All results below come from a machine-learned surrogate that estimates what the named method would give; none is a calculation or measurement. Some random noise has been added.

With the ML-estimated HSE06 functional, the binding energy (separated minus paired, all defects neutral) for P on the O sublattice as a nearest neighbour of substitutional Si on the O site in α-Al2O3 works out to 2.0 eV.
ML-estimated HSE06 pair binding energy (neutral charge states, negative if unbound) for the first-neighbour pair formed by substitutional C on the S site and Y on the W sublattice in monolayer WS2: 1.2 eV.
For a system consisting of polar orthorhombic HfO2 containing Cr at an interstitial site and interstitial Cr as nearest neighbours, the ML-estimated HSE06 binding energy (separated minus paired, all defects neutral) is 1.2 eV.
Entry for the nearest-neighbour configuration of one La atom in place of a host Sr atom and an extra Ta atom between lattice sites in tetragonal SrTiO3: ML-estimated HSE06 binding energy (energy released when two neutral defects form a neutral pair) = -0.03 eV.
Applied to Mo at an interstitial site trapped at a vacancy left by a missing F atom in CaF2, ML-estimated HSE06 gives the neutral-state binding energy as 0.4 eV.
Here the defect-pair binding energy (all species neutral, positive for attraction) for the Pd_i defect and the As-on-Te substitution side by side in zinc-blende ZnTe is given by ML-estimated HSE06 as 1.7 eV.
Evaluating the pair binding energy (neutral charge states, negative if unbound) for hexagonal La2O3 with Sb substituting for O sitting right next to a single C atom replacing O with ML-estimated HSE06 gives 1.8 eV.
The ML-estimated HSE06 value of the binding energy (cost of moving the two defects far apart, all species neutral) for the nearest-neighbour configuration of Te occupying one O site and the Cd-on-Ga substitution in InGaZnO4 (P2/m) is 0.8 eV.
The ML-estimated HSE06 value of the binding energy (cost of moving the two defects far apart, all species neutral) for an interstitial N atom captured by the Ga monovacancy in GaP is 2.5 eV.
Note on a pair of adjacent defects in cubic BN comprising Mo substituting for B and the Ru interstitial: pair dissociation energy (energy needed to split the neutral pair into isolated neutral defects) with ML-estimated HSE06 is 0.3 eV.
[ML-estimated HSE06] The defect binding energy (pair and separate parts all uncharged, positive means bound) for the S interstitial and the F interstitial side by side in polar orthorhombic HfO2 is 1.36 eV.
When ZrO2 containing Ti at an interstitial site and one Cu atom in place of a host Zr atom as nearest neighbours is treated with ML-estimated HSE06, the neutral-pair binding energy (positive when the pair is more stable than its separate neutral parts) is about 7.1 eV.
If you need the neutral-pair binding energy for the nearest-neighbour configuration of Nb at an interstitial site and the Ru interstitial in ZrSiO4, ML-estimated HSE06 gives 0.5 eV.
